ZnTe(001) contacted by ScIr; ML-r²SCAN; interface energy: 0.57 J/m²
ordered MnP0.5As0.5 (Pnma); ML-r²SCAN; shear modulus: 61 GPa
face-centered cubic barium, dilute solid solution of yttrium; ML-r²SCAN; heat of solution from its element: 0.78 eV
amorphous Zn37Si35Sn21Ta7 oxide; ML-r²SCAN with HSE06's shift (remark: a learned potential made the glass; this method failed a lab check); estimated Tauc gap: 3.78 eV